Predictions of a model fitted to DFT (not calculations):

ML-HSE06 run on LuSc2N2 (space group P-3m1) finished: estimated electronic band gap = 0.00 eV